- LiKVO3(OH) (P21), (001) surface: ML-r2SCAN+rVV10 VBM depth below vacuum 6.54 eV
- orthorhombic Al2SnSe5 (100) (C2221): ML-r2SCAN+rVV10 VBM depth below vacuum 6.04 eV
- rhombohedral CrNbS3 (0001) (R-3): ML-r²SCAN VBM depth below vacuum 4.75 eV
- monoclinic Cd15PdTe15 (210) (Pc): ML-r²SCAN VBM depth below vacuum 5.14 eV
- monoclinic MgNiP2S6 (001) (P21): ML-r2SCAN+rVV10 VBM depth below vacuum 6.42 eV
- rhombohedral Fe2SbI (0001) (R-3m): ML-r2SCAN+rVV10 VBM depth below vacuum 4.54 eV
- tetragonal CaMg28Cd2ZnO32 (001) (I4/mmm): ML-r²SCAN VBM depth below vacuum 4.46 eV
- Ba2CaIn2As4 (C2/m), (001) surface: ML-r²SCAN VBM depth below vacuum 2.66 eV
- cubic Be15TiS16 (110) (I-43m): ML-r²SCAN VBM depth below vacuum 4.83 eV
- Ni4TiO6 (R-3c), (11-20) surface: ML-r²SCAN VBM depth below vacuum 5.33 eV
- monoclinic RaLu2O4 (10-1) (P21/m): ML-r2SCAN+rVV10 VBM depth below vacuum 4.08 eV
- monoclinic LiSrAsS3 (011) (P21/c): ML-r2SCAN+rVV10 VBM depth below vacuum 5.18 eV
- rhombohedral ordered Mg0.5Cd0.5Se0.5Te0.5 (11-20) (R3m): ML-r²SCAN VBM depth below vacuum 5.82 eV
- LiNiTaO4 (P4322), (100) surface: ML-r²SCAN VBM depth below vacuum 5.63 eV
- triclinic C12H16O4 (102) (P-1): ML-r²SCAN VBM depth below vacuum 5.83 eV
- tetragonal CuAlS2 (110) (I-42d): ML-r2SCAN+rVV10 VBM depth below vacuum 5.70 eV
- LaPaGa3P3Se16 (C2/c), (001) surface: ML-r²SCAN VBM depth below vacuum 5.91 eV
- orthorhombic CsSmZnTe3 (130) (Cmcm): ML-r²SCAN (remark: 4f levels left out) VBM depth below vacuum 4.74 eV
- Ba2O(O2) (I41/amd), (001) surface: ML-r²SCAN VBM depth below vacuum 3.56 eV
- monoclinic AcCuSe2 (11-1) (P21/c): ML-r²SCAN VBM depth below vacuum 4.63 eV
- Cd2AsBr (I-42d), (110) surface: ML-r2SCAN+D4 VBM depth below vacuum 5.51 eV
- Tl2Pb2O5 (C2/m), (001) surface: ML-r2SCAN+U+rVV10 VBM depth below vacuum 5.27 eV
- Cs3Mg2PbI9 (P-1), (11-1) surface: ML-r²SCAN VBM depth below vacuum 6.01 eV
- orthorhombic CsGaHfS3 (100) (Pnma): ML-r²SCAN VBM depth below vacuum 2.34 eV